Machine-learning estimates, not calculations

Within ML-estimated HSE06, the (Ca_C–Bi_C) defect complex in 3C-carborundum is found to have a complex binding energy for neutral pair from neutral constituents (energy cost of separating the pair) of 1.81 eV.
The (Cᵢ–F_Si) defect complex in elemental silicon was studied in surrogate HSE06, where its complex binding energy for F_Si[0] + Cᵢ[0] ⇌ (F_Si–Cᵢ)[0] (energy cost of separating the pair) equals 3.22 eV.
The (Re_Hf–Ga_Hf) defect complex in hafnium zirconate [Pc] (an ordered alloy) was studied in ML-HSE06, where its complex binding energy for neutral pair from neutral constituents (energy cost of separating the pair) equals 3.15 eV.
Within estimated HSE06, Cu on Al's site next to S on O's site in θ-Al2O3 [C2/m] is found to have a complex binding energy for neutral pair from neutral constituents (energy cost of separating the pair) of 2.05 eV.
The (Ti_In–Ti_In) defect complex in bixbyite diindium trioxide was studied in ML-estimated HSE06, where its complex binding energy for neutral pair from neutral constituents (energy cost of separating the pair) equals -0.25 eV.
The (Hᵢ–Zn_Zr) defect complex in baddeleyite (zirconium(IV) oxide) was studied in estimated HSE06, where its complex binding energy for Zn_Zr[+] + Hᵢ[+] ⇌ (Zn_Zr–Hᵢ)[2+] (energy cost of separating the pair) equals 0.33 eV.
The (Gaᵢ–Y_Ga) defect complex in β-gallium sesquioxide was studied in ML-estimated HSE06, where its complex binding energy for neutral pair from neutral constituents (energy cost of separating the pair) equals 0.23 eV.
The (W_In–Ti_Ga) defect complex in indium gallium zinc oxide [P2/m] (an ordered alloy) was studied in ML-HSE06, where its complex binding energy for neutral pair from neutral constituents (energy cost of separating the pair) equals -0.21 eV.
Lu on W's site next to interstitial Li in 2H-WSe2 [P63/mmc] was studied in surrogate HSE06, where its complex binding energy for neutral pair from neutral constituents (energy cost of separating the pair) equals 1.75 eV.
Ta on Hf's site next to W on Hf's site in monoclinic HfO2 [P21/c] was studied in ML-estimated HSE06, where its complex binding energy for Fermi energy at the conduction band edge (energy cost of separating the pair) equals -0.13 eV.
The (Liᵢ–C_O) defect complex in rhombohedral lanthanum aluminium oxide [R3̄c] was studied in surrogate HSE06, where its complex binding energy for C_O[0] + Liᵢ[+] ⇌ (C_O–Liᵢ)[+] (energy cost of separating the pair) equals 0.4 eV.
Within ML-estimated HSE06, the (Ge_Al–C_Al) defect complex in aluminium nitride is found to have a complex binding energy for neutral pair from neutral constituents (energy cost of separating the pair) of 2.18 eV.